Approximate values from a learned model for known or invented materials

the (1 1 0) monoclinic Ga2SiS5 surface (P2, No. 3) was studied in ML-RPBE, where its H adsorption energy (RPBE) equals 0.75 eV.